Learned estimates of DFT results (not simulated directly)

K$_{4}$MgW$_{3}$O$_{12}$ in No. 2; ML-DFT (r2SCAN); Debye temp.: 232 K
TiZrMnSi$_{2}$ in No. 12; ML-DFT (r2SCAN); Debye temp.: 562 K
barium tetrafluoroborate in No. 12; ML-DFT (r2SCAN); Debye temp.: 291 K
Nb$_{4}$HgC$_{2}$N in No. 187; ML-DFT (r2SCAN); Debye temp.: 498 K
La$_{5}$PdFe$_{4}$ in No. 123; ML-DFT (r2SCAN); Debye temp.: 177 K
La$_{2}$Mn$_{3}$O$_{9}$ in No. 12; ML-DFT (r2SCAN); Debye temp.: 567 K
Sr$_{2}$YCsSe$_{4}$ in No. 5; ML-r2SCAN+rVV10; Debye temp.: 237 K
Ca$_{2}$SnSe$_{4}$ in No. 65; ML-r2SCAN+rVV10; Debye temp.: 267 K
Ag$_{3}$ZnMg$_{6}$ in No. 146; ML-DFT (r2SCAN); Debye temp.: 308 K
LiCuCdF$_{6}$ in No. 163; ML-DFT (r2SCAN); Debye temp.: 389 K
La11Mg9Co4 in Cmmm; ML-DFT (r2SCAN); Debye temp.: 215 K
half-Heusler HoPdSb; ML-DFT (r2SCAN); Debye temp.: 267 K
CaRuSiO$_{6}$ in No. 163; ML-DFT (r2SCAN); Debye temp.: 534 K
Ag$_{9}$Sb$_{4}$P$_{4}$Os$_{3}$ in No. 59; ML-DFT (r2SCAN); Debye temp.: 246 K
Ba3Pd2In3 in P-62m; ML-DFT (r2SCAN); Debye temp.: 154 K
CaLa2MgCu in P4/mmm; ML-DFT (r2SCAN); Debye temp.: 201 K
BaSc$_{2}$SiGe$_{2}$ in No. 123; ML-DFT (r2SCAN); Debye temp.: 327 K
NbV$_{6}$Mo$_{5}$ in No. 65; ML-DFT (r2SCAN); Debye temp.: 321 K
Tc$_{3}$Cu$_{3}$AsP$_{2}$ in No. 189; ML-DFT (r2SCAN); Debye temp.: 409 K
ErCu2Ge2 in #139; ML-DFT (r2SCAN); Debye temp.: 341 K
PbOs2O5(SeO3)2 in P-1; ML-r2SCAN+rVV10; Debye temp.: 306 K
Hg$_{3}$SrS$_{4}$ in No. 31; ML-DFT (r2SCAN); Debye temp.: 146 K
ordered LaGa$_{0.5}$In$_{0.5}$O$_{3}$ in No. 14; ML-r2SCAN+U; Debye temp.: 450 K
Ti$_{2}$Ni$_{2}$Fe$_{2}$GaSi in No. 115; ML-DFT (r2SCAN); Debye temp.: 509 K